Rough figures, taken from calculations and perturbed at random

## monoclinic ZrO2, nitrogen replacing an oxygen atom beside substitutional carbon on the oxygen sublattice
approximate HSE06 results
remark: C_O(+6) may not be converged; a level of C_O–N_O may be missing
binding energy (positive if they attract) (C_O(+6) + N_O(-1) → C_O–N_O(+5)): 2.77 eV